Machine-learning estimates for possibly hypothetical materials (not simulated directly).

ML-r²SCAN+rVV10 with HSE06 band edges gives cubic SrPd2(110)/trigonal HfS2(0001) (remark: this method failed a lab check) an n-type Schottky barrier of 0.2 eV.
ML-r²SCAN+rVV10 with HSE06 band edges predicts that cubic TaC(100)/tetragonal Ba2HfS4(001) (remark: this method failed a lab check) has an n-type Schottky barrier of -0.4 eV.